Read every value below as a machine-learned estimate of what the stated method would give, not as a calculation or measurement. Some random noise has been added.

In the case of the Al-vacancy pair (Al_i–Va_Ga) in ZnGaInO4 (P2/m, compositionally ordered alloy), the binding energy (positive if they attract) (between neutral defects) from ML-estimated HSE06 hybrid DFT is 9.1 eV.
We consider Br<sub>P</sub>–Nb<sub>i</sub> in 3C-GaP, for which the ML-estimated HSE06 hybrid DFT E<sub>b</sub> for neutral defects (> 0 is attractive) is about 0.6 eV.
The predicted total binding energy (energy released on assembling the neutral cluster from isolated neutral defects) for a vacancy whose nearest neighbours include two S and one Mg in Si, using ML-estimated HSE06 hybrid DFT, is 7.8 eV.
System: RuAl (110) on YAlO₃ (100) with Cl at an areal density of 10.5 nm^-2 trapped beneath the film (remark: not checked against measurements); functional: ML-estimated r2SCAN meta-GGA; relaxed work of adhesion: 0.6 J m⁻².
The short answer is that the ML-estimated r2SCAN meta-GGA segregation energy (negative when the best interface site is more stable than a site inside the semiconductor) for B on the Ge sublattice at the interface between WSi₂ and Ge (110) (remark: an idealized interface) is about -0.3 eV.
The predicted binding energy (positive if they attract) (between neutral defects) for the (Mnᵢ–Be_Si) defect complex in Si-I, using ML-estimated HSE06 hybrid DFT, is 2.5 eV.
ML-estimated HSE06 hybrid DFT puts the E_b for neutral pair from neutral constituents (positive if bound) for Mn on Si's site next to P on C's site in 3C-SiC (F-43m) at 2.5 eV.
ML-estimated HSE06 hybrid DFT binding energy for neutral defects (energy cost of separating the pair) for a Se–vacancy defect pair (Se_O–V_Hf) in zircon-type hafnium(IV) silicate: 7.14 eV.
For the E_bind (positive if bound) for neutral pair from neutral constituents for a Sn_Ga-Mnᵢ pair in GaAs, the ML-estimated HSE06 hybrid DFT value is 0.19 eV.
With the ML-estimated r²SCAN+rVV10 functional, the film-substrate work of separation (including relaxation, with the impurity remaining on the surface where it is more stable) for the In (101)/tetragonal zirconia-type HfO₂ (001) boundary decorated with 2.1 atoms of F per square nanometre (remark: this method failed a lab check: a work of adhesion's change between two substrates) works out to 1.1 J m⁻².
Question: For a pair made of a missing O atom and Mn at an interstitial site in C-type Y2O3, what is the association energy for neutral defects (positive = bound) in ML-estimated HSE06 hybrid DFT? Answer: 1.65 eV.
What does ML-estimated r2SCAN meta-GGA give for the interfacial dopant segregation energy of interstitial Mn located at the Ge (001)/TiIr boundary (remark: an idealized interface)? -1.8 eV.
Using ML-estimated r2SCAN meta-GGA, we find that the segregation energy for the Na interstitial at the interface of a-Mg₀.₈Al₀.₂O₁.₁ on Si (001) (remark: an idealized interface; a learned potential made the glass) is about -3.13 eV.
The value we adopt for the ML-estimated r²SCAN+rVV10 relaxed separation energy per unit area of Pt (001) on RuO₂ (101) with O at a coverage of 0.40 ML between them (remark: this method has passed no lab check, and failed one on pairs that react) is 2.15 J m⁻².
Our ML-estimated HSE06 hybrid DFT estimate of the association energy for neutral pair from neutral constituents (energy cost of separating the pair) for Ca on Si's site next to La on Si's site in diamond cubic Si (Fd-3m) is about 2.7 eV.
For the binding energy E_b for neutral pair from neutral constituents (energy released on pairing) of Zn incorporated on the Ge sublattice next to Au at an interstitial site (Zn_Ge–Au_i) in zinc-blende SiGe (ordered alloy), ML-estimated HSE06 hybrid DFT yields 1.4 eV.
